Rough figures, taken from calculations and perturbed at random

α-Al2O3 (R-3c), Zr on Al's site next to interstitial H
functional: approximate HSE06
reaction energy gain for Zr_Al(-1) + H_i(-1) → Zr_Al–H_i(-2): 0.68 eV

monoclinic HfO2, Zr on the Hf sublattice directly beside substitutional S on the O site
functional: approximate HSE06
pair binding energy at total charge 0: 0.24 eV

beta-Ga2O3 (C2/m), Li in place of one Ga atom next to Ti on the Ga site
functional: approximate HSE06
charge-conserving binding energy for Li_Ga(-2) + Ti_Ga(+1) → Li_Ga–Ti_Ga(-1): 1.19 eV

wurtzite GaN (P63mc), Mg_Ga-F_i complex
functional: approximate HSE06
remark: Mg_Ga–F_i can rearrange into a lower defect; F_i can rearrange into a lower defect
binding energy evaluated at the valence band's top: 0.78 eV